Sc [P6<sub>3</sub>/mmc], isolated Cu solute atom | ML-DFT-r2SCAN | heat of solution ΔH<sub>sol</sub> from the pure element 0.23 eV